-- ML-estimated band gap energy of YWN3 is 2.0 eV
-- ML-estimated band gap energy of Sr0.9Ba0.1S is 4.0 eV
-- ML-estimated band gap energy of Cs2KBiBr6 is 2.6 eV
-- ML-estimated band gap energy of Mg1.9Ti0.1N2 is 3.3 eV